crystal  symmetry  case  theory  remark  result
GaPO₄(011̄2) (berlinite type) covered by Sb(0001)  -  -  ML-r2SCAN+rVV10 with HSE06 band edges  -  n-type barrier height 2.20 eV
Rb₂La₂PuS₆  C2/m  -  ML-r2SCAN+rVV10  -  effective hole mass 3.3 m₀
Ge₁₅SiH₆₄  P1  (101̄) surface plane  ML-r2SCAN+rVV10  -  surface energy 0.07 J/m²
TlKGe₂Br₈  R3̄  -  ML-r2SCAN+U+rVV10  -  CBM effective mass 0.98 m₀
BP(110)/CO₂(101̄1) [P3₁21] heterojunction  -  -  ML-r2SCAN+rVV10 with HSE06 band edges  -  valence-band offset (BP minus CO₂) 4.07 eV
Ba2CrSbO6  P63/mmc  at 300 K  ML-r2SCAN+U  -  lattice thermal conductivity κ_pure of isotopically pure material 5.3 W/(m K)
Ba₃Al₄O₉  P1̄  -  ML-PBE0  -  ε(0) 9.4
LaAgPF  P4/nmm  (102) surface  an ML model of the study of adsorption in HSE06+D4 (starting from r2SCAN's structures)  -  E_ads(S) from HSE06+D4 -1.04 eV
LaVAg4As4  P1  -  ML-DFT-r2SCAN  without LO-TO splitting  highest Γ-point phonon frequency 281 cm⁻¹
MnIn₂Te₃Se  Pmm2  -  ML-DD-RSH-CAM with spin-orbit coupling  -  predicted energy gap 1.44 eV
IrRu/a-HfO₂ stack, with 4.5 interfacial O atoms per nm²  -  -  ML-DFT-r2SCAN  a learned potential made the glass; this method failed a lab check  effective work function (EWF) 5.20 eV
Na₂BiCrBr₈  Cmmm  -  ML-DFT-HSE06  -  predicted energy gap 2.41 eV
DyTh₃Pd₁₂  P4/mmm  (101) surface plane  ML-DFT-r2SCAN  -  meta-GGA (r2SCAN) adsorption energy for *S -2.20 eV
bcc Nb  -  Rh at infinite dilution  ML-DFT-r2SCAN  -  enthalpy of solution from the pure element -1.41 eV
Mg8Cu33Ag28Au11  I4/mmm  -  ML-DFT-r2SCAN  -  predicted energy gap 0.00 eV
MgCo₃B₂  P6/mmm  neutral vacant boron site, B-rich regime  ML-DFT-r2SCAN  -  formation energy E_f 1.96 eV
RbSbClF₃  P1̄  chlorine self-interstitial  ML-r2SCAN with HSE06 band edges  further charges may be stable  charge-state transition level (0/-) referenced to the VBM 1.84 eV
NaBr(110)/BiAlO₃(112̄0) junction  -  -  ML-r2SCAN+rVV10  this method failed a lab check  work of separation (WoS) 0.84 J/m²
FeRh₂Ir₈  C2/m  neutral vacant iron site, Fe-rich regime  ML-DFT-r2SCAN  -  formation energy E_f 2.30 eV
mullite-type Bi₂Fe₄O₉  -  Bi/Fe site exchange, charge: 0  ML-r2SCAN+U  -  total energy change on exchanging the positions of two nearby atoms 2.24 eV
Al0.5Ga0.5As/InP on GaAs(001)  -  -  ML-HSE06 + spin-orbit coupling  this method failed a lab check  conduction-band offset (InP minus Al₀.₅Ga₀.₅As) -0.55 eV
HfNi9Ga2  P4/mmm  -  ML-DFT-r2SCAN  -  G 92 GPa
Sc₃BeB₃S  P3m1  -  ML-DFT-r2SCAN  -  bulk modulus B0 141 GPa
CaGa₂S₄  Cccm  (102) surface plane  ML-r2SCAN+rVV10  -  valence band maximum below the vacuum level 6.49 eV
Ti  P6₃/mmc  Sn at infinite dilution  ML-DFT-r2SCAN  -  enthalpy of solution from the pure element -1.10 eV
Y₃Hf₂MgBeAg₂  P4/mmm  (100) surface plane  ML-DFT-PBEsol  -  work function φ 3.47 eV
CaPd3Pm2Sb2S12  Pn-3  -  ML-r2SCAN+U  -  effective hole mass 2.24 m₀
LaCuO₂  R3̄m  nitrogen-on-oxygen substitution  ML-DFT-HSE06  further charges may be stable  charge-state transition level (+/0) referenced to the VBM 0.70 eV
Cu  Fm3̄m  Sn at infinite dilution  ML-DFT-r2SCAN  -  enthalpy of solution from the pure element 0.53 eV
GdAl(BO3)2  Ibam  -  ML-DFT-r2SCAN  without LO-TO splitting  highest Γ-point phonon frequency 1364 cm⁻¹
Ra₆Sb₂AsP  P2₁/c  lithium-on-radium substitution, growth conditions giving the lowest defect formation energy  ML-r2SCAN+rVV10 with HSE06 band edges  further charges may be stable  defect formation enthalpy with the Fermi energy at midgap 1.31 eV
Y₃In₃CrS₈  R3̄m  -  ML-r2SCAN+rVV10  -  bulk modulus B0 47.3 GPa